Surrogate-model predictions for materials that may not exist (not simulated directly).

ML-r2SCAN on a learned potential's paths predicts that Al migration by the interstitial mechanism in AlAu [P213] (path: the easiest) has an E_mig of 0.34 eV.
ML-r2SCAN with hybrid band edges predicts that amorphous HoN on 4H-SiC (remark: a learned potential made the glass; this method failed a lab check; 4f levels left out) has a conduction band offset (HoN relative to 4H-SiC) of -0.85 eV.